Output of a DFT surrogate (not calculations).

Crystal; Theory; Remark; Result
CdZnO (Cd content 25%)/Mg₀.₁₈₇₅Cd₀.₁₂₅Zn₀.₆₈₇₅O heterojunction on GaN(0001); ML-HSE06+SOC; this method failed a lab check; valence-band edge of Cd₀.₂₅Zn₀.₇₅O above that of Mg₀.₁₈₇₅Cd₀.₁₂₅Zn₀.₆₈₇₅O 0.21 eV
CdS/CdSe heterojunction on Ge(110); ML-HSE06+SOC; this method failed a lab check; valence-band edge of CdS above that of CdSe -0.75 eV
Zn0.1875Cd0.8125Se/In0.375Al0.625As on InAs0.8125Sb0.1875(001); ML-HSE06+SOC; this method failed a lab check; valence-band edge of Zn₀.₁₈₇₅Cd₀.₈₁₂₅Se above that of In₀.₃₇₅Al₀.₆₂₅As -0.66 eV
In0.25Al0.75As/InAs0.875Sb0.125 on InAs(001); ML-HSE06+SOC; this method failed a lab check; valence-band edge of In₀.₂₅Al₀.₇₅As above that of InAs₀.₈₇₅Sb₀.₁₂₅ -0.29 eV